Calculated results with some random noise added

| crystal | symmetry | system | functional | remark | result |
|---|---|---|---|---|---|
| cuprite cuprous oxide | - | Cl_O-Cl_O | approximate HSE | - | charge-state transition level (+/0) referenced to the VBM 0.39 eV |
| indium phosphide | - | Se_P-H_i | approximate HSE | - | binding energy E_b ((Se_P–H_i)^{2+} formed from Se_P^{+} + H_i^{+}, energy released on pairing) -0.68 eV |
| monoclinic zirconia | - | Sn_i diffusion, neutral | approximate r²SCAN | - | migration barrier along [1 0 1] 2.18 eV |
| orthorhombic disilicon dinitride oxide | - | Ca_i diffusion, +2 charge state | approximate r²SCAN | - | migration barrier along [0 0 1] 1.05 eV |
| gallium nitride | - | B_Ga-B_Ga | approximate HSE | - | binding energy E_b ((B_Ga–B_Ga)^{0} formed from B_Ga^{0} + B_Ga^{0}, energy released on pairing) 0.19 eV |
| monoclinic hafnium oxide | P2_1/c | O_i-O_i | approximate HSE | - | charge-state transition level (2+/+) referenced to the VBM 1.5 eV |
| 4H-silicon carbide | - | Ti_Si-C_i | approximate HSE | - | charge-state transition level (2+/0) referenced to the VBM 0.74 eV |
| gallium arsenide | - | Se_As-v_As | approximate HSE | the host may rearrange around Se_As–v_As(0); Se_As–v_As(-2) can rearrange into a lower defect; Se_As–v_As can rearrange into a lower defect | charge-state transition level (0/2−) referenced to the VBM 1.1 eV |